Machine-learning estimates, not calculations

When a pair made of Be on the Al site and an interstitial Ni atom in alpha-aluminum oxide is calculated with ML-predicted HSE06 hybrid DFT, the binding energy of the complex (energy cost of separating the pair) for (Be<sub>Al</sub>-Ni<sub>i</sub>)<sup>0</sup> formed from Be<sub>Al</sub><sup>-1</sup> + Ni<sub>i</sub><sup>+1</sup> is 1.1 eV.

We ran ML-predicted HSE06 hybrid DFT on Li on Hf's site next to Y on Hf's site in monoclinic HfO2 (P21/c) and found that its binding energy of the complex (energy cost of separating the pair) for (Li<sub>Hf</sub>-Y<sub>Hf</sub>)<sup>-2</sup> formed from Li<sub>Hf</sub><sup>-1</sup> + Y<sub>Hf</sub><sup>-1</sup> is 0.31 eV.

We ran ML-predicted HSE06 hybrid DFT on a pair made of Li on the Si site and an interstitial C atom in quartz (silica) (P3<sub>2</sub>21) and found that its binding energy of the complex (energy cost of separating the pair) for E<sub>F</sub> at midgap is 5 eV.

When a pair made of Hf on the Mo site and an interstitial Ni atom in 2H-molybdenum disulphide (P6<sub>3</sub>/mmc) is calculated with surrogate HSE06 hybrid DFT, the binding energy of the complex (energy cost of separating the pair) for neutral defects is 1.46 eV.

We ran ML-predicted HSE06 hybrid DFT on a pair made of Mn on the Ga site and Mn on the Ga site in wurtzite gallium nitride and found that its binding energy of the complex (energy cost of separating the pair) for (Mn<sub>Ga</sub>-Mn<sub>Ga</sub>)<sup>-2</sup> formed from Mn<sub>Ga</sub><sup>-1</sup> + Mn<sub>Ga</sub><sup>-1</sup> is -0.23 eV.

We ran ML-predicted HSE06 hybrid DFT on a pair made of an interstitial Cr atom and an interstitial Na atom in diamond cubic silicon and found that its binding energy of the complex (energy cost of separating the pair) for (Cr<sub>i</sub>-Na<sub>i</sub>)<sup>+2</sup> formed from Cr<sub>i</sub><sup>+1</sup> + Na<sub>i</sub><sup>+1</sup> is -0.18 eV.

We ran ML-predicted HSE06 hybrid DFT on a pair made of Be on the Si site and Zr on the Si site in 4H-silicon carbide and found that its binding energy of the complex (energy cost of separating the pair) for (Be<sub>Si</sub>-Zr<sub>Si</sub>)<sup>-1</sup> formed from Be<sub>Si</sub><sup>-1</sup> + Zr<sub>Si</sub><sup>0</sup> is 0.34 eV.

We ran surrogate HSE06 hybrid DFT on Ca on Ga's site next to Sn on Ga's site in beta-Ga2O3 (C2/m) and found that its binding energy of the complex (energy cost of separating the pair) for E<sub>F</sub> at midgap is 0.42 eV.

We ran surrogate HSE06 hybrid DFT on a pair made of Se on the S site and an interstitial Be atom in 2H-tungsten disulfide (P6<sub>3</sub>/mmc) and found that its binding energy of the complex (energy cost of separating the pair) for (Se<sub>S</sub>-Be<sub>i</sub>)<sup>0</sup> formed from Se<sub>S</sub><sup>0</sup> + Be<sub>i</sub><sup>0</sup> is 0.03 eV.

When a pair made of C on the P site and an interstitial K atom in cubic indium phosphide (F-43m) is calculated with ML-estimated HSE06 hybrid DFT, the binding energy of the complex (energy cost of separating the pair) for (C<sub>P</sub>-K<sub>i</sub>)<sup>0</sup> formed from C<sub>P</sub><sup>-1</sup> + K<sub>i</sub><sup>+1</sup> is 0.41 eV.

We ran ML-predicted HSE06 hybrid DFT on a pair made of Ba on the Zn site and Mg on the Zn site in B4 zinc oxide and found that its binding energy of the complex (energy cost of separating the pair) for E<sub>F</sub> at midgap is 0.02 eV.

When a pair made of Be on the Si site and P on the Si site in beta-silicon nitride is calculated with surrogate HSE06 hybrid DFT, the binding energy of the complex (energy cost of separating the pair) for (Be<sub>Si</sub>-P<sub>Si</sub>)<sup>+1</sup> formed from Be<sub>Si</sub><sup>0</sup> + P<sub>Si</sub><sup>+1</sup> is 0.4 eV.